Surrogate-model predictions

surrogate r2SCAN predicts that H migration by the interstitial mechanism in LaAlO3 in R-3c (rhombohedral, charge +1) has a migration barrier of 0.5 eV. ML-predicted HSE06 gives O-site I with an adjacent O vacancy in the +3 charge state in Y3Al5O12 (garnet) a migration barrier of 2.59 eV. surrogate r2SCAN predicts that the As_Al-V_Al pair in the -1 charge state in α-Al2O3 has a kinetic barrier to long-range diffusion of 2.51 eV. surrogate HSE06 gives P_i^+1 in AlAs in F-43m (zinc-blende) a migration barrier of 0.96 eV. ML-predicted r2SCAN predicts that interstitial Ru atoms, q = +1 in BAs (zinc-blende) has a migration barrier of 1.97 eV. ML-HSE06 gives the +4 state of interstitially diffusing Zr in GaN (wurtzite) a migration barrier of 1.82 eV. ML-estimated HSE06 predicts that Re migration by the vacancy mechanism in Ge in Fd-3m (diamond-cubic, on Ge's site, paired with a vacancy of Ge, charge 0) has a long-range migration barrier of 1.48 eV. ML-estimated r2SCAN gives vanadium migration by the interstitial mechanism in GaP in F-43m (zinc-blende, charge +3) a migration barrier of 1.3 eV. ML-r2SCAN predicts that migration of interstitial Ge in LiTaO3 in R3c (rhombohedral, charge +2) has an energy barrier for diffusion (excluding formation) of 1.55 eV. ML-estimated HSE06 gives Sn migration by the interstitial mechanism in YF3 in Pnma (orthorhombic, charge +4) a migration barrier of 2.08 eV. ML-r2SCAN predicts that Te_Co bound to a nearest-neighbour Co vacancy in hcp Co has a diffusion barrier of 0.98 eV. ML-predicted r2SCAN gives vacancy-mediated Fe_Ti (V_Ti partner) in Ti (hcp) a rate-limiting migration barrier of 0.76 eV. ML-predicted r2SCAN gives Cl on the O site paired with a O vacancy, q = +3 in ZrSiO4 (zircon-type) a migration energy of 2.69 eV. ML-predicted r2SCAN predicts that interstitial Cl in charge state -1 in bixbyite Y2O3 has a rate-limiting migration barrier of 1.57 eV. surrogate r2SCAN predicts that Na(Ni) diffusing via V(Ni) in orthorhombic NiSi has a hopping barrier for long-range diffusion of 2.65 eV. ML-predicted r2SCAN gives mobile interstitial Na, q = +1 in MgO (rock-salt) a diffusion barrier of 1.29 eV.